Estimates, from a fitted model

# ML-estimated highest zone-center phonon frequency [cm⁻¹]; ML-estimated enthalpy of formation from the elements [eV/atom]; ML-estimated hardness [GPa]; ML-estimated volume modulus [GPa]
VAg(SbTe$_{3}$)$_{2}$ is 230 -0.19 1.3 34.2
Cr$_{0.7}$Ni$_{0.3}$S is 370 -0.81 4.3 83
FeV0.9As0.1O4 is 930 -2.05 6.8 102
NiMo0.9W0.1O4 is 920 -1.78 6.1 137
Co(ClO$_{3}$)$_{3}$ (P6$_{3}$) is 1200 -0.28 1.8 22.1
Rb$_{3}$YCl$_{6}$ is 270 -2.44 0.52 15.6
Tb$_{2}$Te$_{3}$ is 160 -1.60 2.1 54
Zn(HSe)$_{2}$ is 2300 -0.38 1.2 19.5
Cs$_{4}$BiBa$_{4}$ is 110 -0.34 0.53 6.7
SnAsN is 630 0.05 4.2 52
KLuO$_{2}$ is 500 -3.08 4.6 91
N$_{0.51}$O$_{0.49}$ is 1900 0.16 0.78 6.0
CsLiWO4 is 960 -2.38 2.5 21.8
RbCuCrF$_{6}$ is 640 -2.67 3.7 41.7
Cs$_{3}$La$_{4}$GaSiO$_{11}$ is 850 -3.11 5.5 80
Cs$_{3}$Cd$_{2}$I$_{9}$ is 150 -1.17 0.55 11.0
Dy$_{5}$BO$_{12}$ is 1200 -3.27 8 159
SmVSe4 is 320 -1.24 2.2 51
CsMoI$_{3}$ (P6$_{3}$/mmc) is 220 -0.94 0.9 12.5
Rb$_{6}$GaCo$_{3}$Br$_{15}$ is 250 -1.43 0.9 15.2
TbAl$_{3}$Br$_{12}$ is 410 -1.57 0.74 9.7
Na$_{3}$Sm$_{2}$Cu$_{3}$Ni$_{8}$B$_{8}$ is 670 -0.29 10 129
Sr$_{2}$CuRuO$_{6}$ is 710 -1.95 8 142
monoclinic PdAl₂I₈ (C2/m, no. 12) is 410 -0.66 0.9 9.1